{"compound": "Fe3Pt10Zn6", "space_group": "Fm-3m", "system": "iron diffusion via vacancies, path: the easiest", "method": "ML-r2SCAN on a learned potential's paths", "activation barrier for hopping [eV]": 1.47}
{"compound": "TeZn", "system": "zinc diffusing interstitially, ion charge: 2, path: the easiest", "method": "ML-r2SCAN+rVV10 on a learned potential's paths", "activation barrier for hopping [eV]": 0.36}
{"compound": "NiO2Sc", "space_group": "R-3m", "system": "nickel diffusing interstitially, ion charge: 1, path: the easiest", "method": "ML-HSE06 on a learned potential's paths", "activation barrier for hopping [eV]": 0.70}
{"compound": "FeNO3W", "space_group": "P-1", "system": "oxygen diffusion via vacancies, ion charge: -2, path: the easiest", "method": "ML-r2SCAN on a learned potential's paths", "activation barrier for hopping [eV]": 0.89}
{"compound": "Te5V2", "space_group": "C2/c", "system": "tellurium diffusion via vacancies, ion charge: -2, path: the easiest", "method": "ML-HSE06 on a learned potential's paths", "activation barrier for hopping [eV]": 0.67}
{"compound": "BMn", "space_group": "Pnma", "system": "boron diffusion via vacancies, path: the easiest", "method": "ML-r2SCAN on a learned potential's paths", "activation barrier for hopping [eV]": 1.08}
{"compound": "ZnPbO4", "space_group": "P2/c", "system": "Zn migration by the vacancy mechanism, charge: 2, path: the easiest", "method": "ML-r2SCAN on a learned potential's paths", "activation barrier for hopping [eV]": 1.68}
{"compound": "BaMg2O7Si2", "space_group": "C2/c", "system": "magnesium diffusion via vacancies, ion charge: 2, path: the easiest", "method": "ML-HSE06 on a learned potential's paths", "activation barrier for hopping [eV]": 1.31}
{"compound": "CaTi3NbCrO11", "space_group": "P-421m", "system": "Cr migration by the vacancy mechanism, charge: 2, path: the easiest", "method": "ML-HSE06 on a learned potential's paths", "activation barrier for hopping [eV]": 3.24}
{"compound": "O6SrTa2", "space_group": "C222", "system": "strontium diffusion via vacancies, ion charge: 2, path: the easiest", "method": "ML-HSE06 on a learned potential's paths", "activation barrier for hopping [eV]": 2.89}
{"compound": "PbSe4Sn3", "space_group": "Pmm2", "system": "tin diffusion via vacancies, ion charge: 2, path: the easiest", "method": "ML-r2SCAN+rVV10 on a learned potential's paths", "activation barrier for hopping [eV]": 1.10}
{"compound": "ZnGa2SnP4", "space_group": "I-42m", "system": "Zn migration by the interstitial mechanism, charge: 2, path: the easiest", "method": "ML-r2SCAN+rVV10 on a learned potential's paths", "activation barrier for hopping [eV]": 0.65}